Calculated results with some random noise added

Compound; Symmetry; Case; Functional; Remark; Result
α-Al2O3; -; Ga on the Al sublattice immediately neighbouring substitutional C on the Al site; approximate HSE06; "C_Al–Ga_Al(-1) has rearranged away from the named sites; C_Al–Ga_Al(-4) has rearranged away from the named sites; the host may rearrange around C_Al–Ga_Al(-4); C_Al–Ga_Al(-4) may not be converged"; energy of the -1/-4 transition above the valence band top 6.53 eV
o-HfO2; Pca21; nitrogen atom occupying an oxygen site paired with strontium in place of one hafnium atom; approximate HSE06; the host may rearrange around N_O–Sr_Hf(+3); transition level above valence band (+3/+2) 0.87 eV
HfZrO4; Pc; nearest-neighbor pair of W at a Hf site and substitutional Al on the Hf sublattice, an ordered alloy; approximate HSE06; -; +2/+1 level, VBM-referenced 0.55 eV
β-Ga2O3; -; Hf replacing a Ga atom next to substitutional Li on the Ga sublattice; approximate HSE06; -; ε(+2/+1) referenced to the valence band edge 0.66 eV
β-Si3N4; -; O atom occupying a N site paired with an O atom at an interstitial site; approximate HSE06; -; position of the 0/-1 level above the VBM 0.64 eV
wurtzite AlN; -; N vacancy; approximate HSE06; -; thermodynamic +2/+1 level above the valence band 1.29 eV
diamond cubic Si; -; In_Si-Si_i pair; approximate HSE06; -; position of the +1/0 level above the VBM 1.18 eV
monoclinic ZrO2; -; nearest-neighbour configuration of a single Y atom replacing Zr and a single Sr atom replacing Zr; approximate HSE06; the host may rearrange around Sr_Zr–Y_Zr(-1); transition level above valence band (-1/-3) 1.8 eV
4H-SiC; P63mc, #186; complex formed by substitutional vanadium on the Si site and substitutional F on the C site; approximate hybrid DFT (HSE06); -; transition level above valence band (0/-1) 2.4 eV
wurtzite GaN; -; first-neighbour pair formed by As at a site normally held by N and one Zn atom in place of a host Ga atom; approximate HSE06; "As_N–Zn_Ga(+3) can rearrange into a lower defect; As_N–Zn_Ga can rearrange into a lower defect"; energy of the +3/+1 transition above the valence band top 0.36 eV